Machine-learning estimates, not calculations

Phosphorus replacing boron adjacent to silicon replacing boron in hexagonal boron nitride was studied in estimated DFT-HSE06, where its E_bind (P_B^0 + Si_B^- → (P_B-Si_B)^-, positive if bound) equals 0.94 eV.
Vacancy-mediated indium diffusion on the silicon sublattice in fluorite-type cobalt disilicide was studied in ML-predicted DFT-r2SCAN, where its migration barrier equals 2.08 eV.
Within ML-predicted DFT-r2SCAN, In migration by the interstitial mechanism in SiC (space group P63mc) (4H, charge +1) is found to have a migration barrier of 2.24 eV.
Within ML-predicted DFT-HSE06, arsenic replacing nitrogen adjacent to beryllium replacing aluminum in w-aluminum nitride (remark: shallow levels aren't counted) is found to have a (2+/+) CTL above the VBM of 0.98 eV.
Within ML-estimated DFT-HSE06, iron replacing hafnium adjacent to titanium replacing hafnium in zircon-type hafnium silicate (remark: shallow levels aren't counted) is found to have a (+/0) CTL above the VBM of 0.69 eV.
Within ML-predicted DFT-HSE06, Cl on P's site next to a vacancy of P in zinc-blende InP (space group F-43m) (remark: shallow levels aren't counted) is found to have a (+/0) CTL above the VBM of 1.28 eV.
Within surrogate DFT-r2SCAN, C migration by the interstitial mechanism in Ga2O3 (space group C2/m) (β-phase, charge -2) is found to have a migration barrier of 1.56 eV.
Within estimated DFT-HSE06, boron replacing gallium adjacent to an interstitial nickel atom in zinc-blende gallium phosphide (space group F-43m, #216) (remark: shallow levels aren't counted) is found to have a (2+/+) CTL above the VBM of 0.04 eV.
Within ML-estimated DFT-HSE06, N on O's site next to a vacancy of Si in alpha-quartz SiO2 (space group P3221) is found to have an E_bind (neutral pair from neutral constituents, positive if bound) of 3.3 eV.
Within surrogate DFT-HSE06, zirconium replacing gallium adjacent to an oxygen vacancy in IGZO (space group P2/m, #10) (an ordered alloy) is found to have an E_bind (Zr_Ga^+ + V_O^0 → (Zr_Ga-V_O)^+, positive if bound) of -0.27 eV.
A native silicon interstitial adjacent to an interstitial vanadium atom in diamond cubic silicon was studied in ML-predicted DFT-HSE06, where its E_bind (Si_i^- + vanadium_i^0 → (Si_i-vanadium_i)^-, positive if bound) equals 2.45 eV.
In on Ge's site next to S on O's site in alpha-quartz GeO2 (space group P3121) was studied in ML-DFT-HSE06 (remark: shallow levels aren't counted), where its (0/-) CTL above the VBM equals 2.66 eV.
Within ML-predicted DFT-HSE06, nitrogen replacing oxygen adjacent to an interstitial manganese atom in theta-alumina (remark: shallow levels aren't counted) is found to have a (+/0) CTL above the VBM of 3.73 eV.
Within ML-estimated DFT-r2SCAN, diffusion of interstitial calcium in rhombohedral yttrium oxyfluoride (q=+2) is found to have a migration barrier of 1.94 eV.
Within ML-DFT-r2SCAN, diffusion of interstitial carbon in zinc-blende ZnSe (q=-2) is found to have a migration barrier of 1 eV.
Within surrogate DFT-r2SCAN, Ge migration by the vacancy mechanism in BeO (space group P63mc) (wurtzite, on Be's site, paired with a vacancy of Be, charge -2) is found to have a migration barrier of 2.29 eV.
Within surrogate DFT-HSE06, a hafnium vacancy adjacent to an interstitial nitrogen atom in baddeleyite-type hafnium oxide is found to have an E_bind (V_Hf^0 + N_i^3+ → (V_Hf-N_i)^3+, positive if bound) of 3.47 eV.
Fluorine replacing arsenic adjacent to a gallium vacancy in zinc-blende gallium arsenide (space group F-43m, #216) was studied in ML-estimated DFT-HSE06, where its E_bind (F_As^2+ + V_Ga^3- → (F_As-V_Ga)^-, positive if bound) equals 2.96 eV.
Fluorine replacing antimony adjacent to magnesium replacing gallium in zinc-blende gallium antimonide (space group F-43m, #216) was studied in estimated DFT-HSE06, where its E_bind (F_Sb^+ + Mg_Ga^- → (F_Sb-Mg_Ga)^0, positive if bound) equals 1.21 eV.
Within estimated DFT-HSE06, substitutional arsenic adjacent to substitutional titanium in diamond-cubic germanium (space group Fd-3m, #227) is found to have an E_bind (neutral pair from neutral constituents, positive if bound) of 0.22 eV.
Diffusion of interstitial palladium in cuprite cuprous oxide (q=0) was studied in ML-estimated DFT-HSE06, where its migration barrier equals 0.63 eV.
Within surrogate DFT-HSE06, carbon replacing oxygen adjacent to an interstitial beryllium atom in rutile tin dioxide (space group P4_2/mnm, #136) is found to have an E_bind (C_O^- + Be_i^2+ → (C_O-Be_i)^+, positive if bound) of 1.45 eV.
Within estimated DFT-HSE06, silver replacing silicon adjacent to an interstitial chromium atom in zinc-blende Si0.5Ge0.5 (an ordered alloy) is found to have an E_bind (Ag_Si^2- + Cr_i^+ → (Ag_Si-Cr_i)^-, positive if bound) of 1.3 eV.
Diffusion of interstitial tantalum in garnet YAG (q=+3) was studied in ML-DFT-r2SCAN, where its migration barrier equals 1.43 eV.
Cd on Ga's site next to Ta on Ga's site in wurtzite GaN (space group P63mc) was studied in ML-predicted DFT-HSE06, where its E_bind (Cd_Ga^- + Ta_Ga^2+ → (Cd_Ga-Ta_Ga)^+, positive if bound) equals 1.1 eV.
Arsenic replacing silicon adjacent to bromine replacing nitrogen in beta-silicon nitride was studied in surrogate DFT-HSE06, where its E_bind (As_Si^+ + Br_N^2+ → (As_Si-Br_N)^3+, positive if bound) equals -1.39 eV.
In on Ca's site next to interstitial Co in CaF2 (space group Fm-3m) was studied in ML-predicted DFT-HSE06, where its E_bind (In_Ca^- + Co_i^0 → (In_Ca-Co_i)^-, positive if bound) equals 0.8 eV.
Within ML-estimated DFT-HSE06, lutetium replacing lanthanum adjacent to strontium replacing lanthanum in hexagonal lanthanum oxide is found to have an E_bind (Lu_La^+ + Sr_La^0 → (Lu_La-Sr_La)^+, positive if bound) of 0.45 eV.
Within ML-estimated DFT-r2SCAN, diffusion of interstitial manganese in wurtzite zinc oxide (q=+4) is found to have a migration barrier of 1.36 eV.
Substitutional magnesium adjacent to substitutional antimony in cubic diamond (carbon) was studied in ML-DFT-HSE06, where its E_bind (Mg_C^0 + Sb_C^+ → (Mg_C-Sb_C)^+, positive if bound) equals 4.33 eV.
Strontium replacing hafnium adjacent to a native oxygen interstitial in ordered Hf0.5Zr0.5O2 (space group Pc, #7) (an ordered alloy) was studied in ML-estimated DFT-HSE06 (remark: shallow levels aren't counted), where its (2+/0) CTL above the VBM equals 0.87 eV.
Within surrogate DFT-HSE06, potassium replacing strontium adjacent to silicon replacing oxygen in tetragonal strontium titanate (remark: shallow levels aren't counted) is found to have a (3+/+) CTL above the VBM of 2.36 eV.